Within ML-HSE06, Sn10Ge5Sb11 (space group P2/m) is found to have an estimated band gap of 0.00 eV.
Within ML-HSE06, SrCu$_{2}$SiSe$_{4}$ (space group I$\bar{4}$2m, No. 121) is found to have an estimated band gap of 1.80 eV.
the sodium lithium manganese chloride Na$_{3}$Li$_{3}$MnCl$_{8}$ (space group R$\bar{3}$m, No. 166) was studied in ML-HSE06, where its estimated band gap equals 5.49 eV.
Rb2Na3Y4Ag3Te10 (space group Cmcm) was studied in ML-HSE06, where its estimated band gap equals 1.62 eV.